Estimates, from a fitted model

For each compound: ML-estimated elastic constant C11 [GPa]; ML-estimated formation energy [eV per atom]
NbAlCo, 278 -0.43
PrIn5Co, 128 -0.34
NaCaF3, 118 -3.7
NaCaCl3 (Pm-3m), 49.9 -2.5